Ta4Al6V6NiP6 (R-3m) was studied in ML-r²SCAN, where its interband part of Im ε(ω) at a photon energy of 3 eV equals 15.6. MnPd2 (P6222) was studied in ML-GGA-PBEsol, where its total magnetic moment per atom equals 0.000 Bohr magnetons per atom. Within ML-r²SCAN, hexagonal Zr3Pd2CuAg3 (P-62m, hexagonal) is found to have a universal elastic anisotropy index of 0.35. orthorhombic Sc18NbV5Ir17Pd3 (Cmmm, orthorhombic) was studied in ML-r²SCAN, where its localized surface plasmon resonance quality factor −ε1/ε2 at 633 nm equals 0.15. cubic strontium arsenide (Ia-3, cubic) was studied in ML-r²SCAN, where its conduction-band Fröhlich electron–phonon coupling constant equals 0.96. AgAlSnTe4 (I-4) was studied in ML-r2SCAN+rVV10, where its c-axis electron effective mass equals 0.50 mₑ. triclinic HgPTeS2 (P-1, triclinic) was studied in ML-r2SCAN+rVV10, where its SOC-corrected cohesive energy equals 2.73 eV atom⁻¹. monoclinic Rb3AlS3 (P2_1/c, monoclinic) was studied in ML-r2SCAN+rVV10, where its elastic stiffness constant C33 equals 36 GPa. monoclinic ZnNiPt2F12 (Cc, monoclinic) was studied in ML-r2SCAN+U, where its average sound velocity equals 2.27 km/s. Within ML-r²SCAN, rhombohedral sodium hexafluorotitanate (R3, rhombohedral) is found to have an elastic stiffness constant C13 of 17 GPa. Within ML-r²SCAN, trigonal Mg3Zn2CuSn3 (P-31m, trigonal) is found to have a free-carrier plasma energy without interband screening of 5.62 eV. Within ML-r²SCAN, rhombohedral Mg2HfZrN4 (R-3m, rhombohedral) is found to have a ΘD of 657 K. Within ML-r²SCAN, tetragonal ScCrIr6 (P4/mmm, tetragonal) is found to have a total magnetic moment per atom of 0.001 Bohr magnetons per atom. tetragonal CoCu2Ni3O9 (I-42m, tetragonal) was studied in ML-r2SCAN+U, where its magnetization equals 0.182 T. Cu6GeWS8 (P63mc) was studied in ML-r²SCAN, where its maximum thickness-shear-mode (TSM) coupling coefficient k² equals 0.0 %. tetragonal Ag2PtMnCl8 (I-4m2, tetragonal) was studied in ML-r2SCAN+U, where its atomic volume equals 23.7 A^3/atom.